TbAlO2(OH)2 (Pm, no. 6) was studied in ML-r2SCAN+rVV10, where its bulk elastic modulus equals 134 GPa. Within ML-r2SCAN meta-GGA, amorphous magnesium silicon aluminum oxide (Mg0.44Si0.35Al0.21O1.455) (remark: a learned potential made the glass) is found to have a predicted band gap including tail states of 4.16 eV. Within ML-r2SCAN+rVV10, the Mg3Ga2P4 (110) surface (Pbam, no. 55) is found to have a surface energy per unit area of 0.84 J/m². Within ML-r2SCAN meta-GGA, the (001) surface of La32Cr3Sn24 (P21) is found to have a r²SCAN adsorption energy of OOH of 1.36 eV. Within ML-r2SCAN and r2SCAN+rVV10, K2LiAlAs2 (Ibam, no. 72) is found to have an optical permittivity ε_opt of 5.89. Within ML-r2SCAN meta-GGA, the SrCa2MnPHF4 (0001) surface (R-3m, no. 166) is found to have an ionization potential (IP) of 3.35 eV. Within ML-r2SCAN+rVV10 with HSE06 band edges, CdSnP2(110)/Bi2O2Te(112) is found to have a valence band offset Ev(CdSnP2) − Ev(Bi2O2Te) of -0.19 eV. Within ML-r2SCAN+rVV10, the Ca5Ge2As6 (100) surface (Pbam, no. 55) (from the bulk band edges) is found to have an ionization potential (IP) of 3.05 eV. Within ML-r2SCAN meta-GGA, the Sr4Hf6Ru3O11 (110) surface (Pmm2, no. 25) is found to have a workfunction of 2.96 eV. PbSn3O8 (P3221, no. 154) was studied in ML-r2SCAN meta-GGA, where its r2SCAN-BTE orientationally averaged lattice thermal conductivity at room temperature in the isotopically pure limit equals 2.29 W/(m·K). Within ML-r2SCANh, ordered Ba0.75Ca0.25MoO4 (P2/c, no. 13) is found to have an optical permittivity ε_opt of 3.28. the RbKZnF4 (110) surface (I4mm, no. 107) was studied in ML-r2SCAN+rVV10, where its surface energy per unit area equals 0.53 J/m². Within ML-r2SCAN meta-GGA, CuTiAuAl (F-43m, no. 216) is found to have a predicted VBM–CBM gap of 0.00 eV. Within ML-r2SCAN+rVV10, the V7Pt (110) surface (I4/mmm, no. 139) is found to have a workfunction of 4.13 eV. the Tl2LiGeSe4 (001) surface (C2/c, no. 15) was studied in ML-r2SCAN+rVV10, where its ionization potential (IP) equals 5.19 eV. HfIr3 on 6H-SiC(000-1) was studied in ML-r2SCAN with HSE06 band edges (remark: this method failed a lab check), where its Schottky barrier height for electrons equals 1.05 eV. Within ML-r2SCAN meta-GGA, the Va_O^{×} defect in BVO (Cmcm, no. 63) (μ_O at the O-rich limit) is found to have a formation enthalpy of 4.16 eV. Within ML-r2SCAN+rVV10 with HSE06 band edges, the Vac_Cl defect in Li2Pu2InAs2Se4Cl13 (P-1, no. 2) (at the allowed chemical potentials that minimize its formation energy) (remark: further charges may be stable) is found to have a midgap formation energy of 1.09 eV. the Ge3VS8F48 (001) surface (P-1, no. 2) was studied in ML-r2SCAN+rVV10, where its ionization potential (IP) equals 7.71 eV. Within ML-r2SCAN+rVV10, amorphous Nb68Ba19La7B6 oxynitride with 37% N (remark: a learned potential made the glass) is found to have a tensile modulus of 83 GPa. YZrCrB6 (Pbam, no. 55) was studied in ML-r2SCAN meta-GGA, where its modulus of rigidity equals 220 GPa. the Rh2MnSn (331) surface (Fm-3m, no. 225) was studied in ML-r2SCAN meta-GGA, where its surface energy per unit area equals 1.73 J/m². Within ML-r2SCAN+U, the MgFe2(P2O7)2 (112) surface (P-1, no. 2) (from the bulk band edges) is found to have an ionization potential (IP) of 9.08 eV. Within an ML model of a dielectric-dependent hybrid + spin-orbit coupling, β-(Al0.125Lu0.875)2O3/β-(Al0.75Ga0.25)2O3 on a (010) β-Al0.75In0.25GaO3 substrate (remark: this method failed a lab check) is found to have a valence band offset Ev(β-Al0.25Lu1.75O3) − Ev(β-Al1.5Ga0.5O3) of 0.89 eV. the WMoO3 (11-20) surface (R3c, no. 161) was studied in ML-r2SCAN meta-GGA, where its surface energy per unit area equals 1.74 J/m². Tl2GeBr8Cl2 (F-43m, no. 216) was studied in ML-HSE06 hybrid DFT, where its predicted VBM–CBM gap equals 1.67 eV. Y3Al5O12(110) with a LaTe(100) overlayer was studied in ML-r2SCAN+rVV10 with HSE06 band edges (remark: this method failed a lab check), where its Schottky barrier height for electrons equals 1.35 eV. The Vac_Al^{×} defect in Ni2Al9 (P21/c, no. 14) (μ_Al at the Al-rich limit) was studied in ML-r2SCAN meta-GGA, where its formation enthalpy equals 0.99 eV. Within ML-r2SCAN meta-GGA, K2CuAs (Cmcm, no. 63) is found to have an E_f of -0.45 eV per atom. Within ML-r2SCAN meta-GGA, V3AuC (Pm-3m, no. 221) is found to have a resistivity ρ at 300 K of 63 uOhm cm. Within ML-r2SCAN meta-GGA, the Zr2PtAl2 (301) surface (P4/mbm, no. 127) is found to have a surface energy per unit area of 2.06 J/m². Within ML-r2SCAN meta-GGA, Sc2MgAg (Fm-3m) is found to have a plasma energy ħω_p (r2SCAN) of 3.85 eV.